## Ni5Al3 (Pbam)
ML-r2SCAN results
L* value: 81.4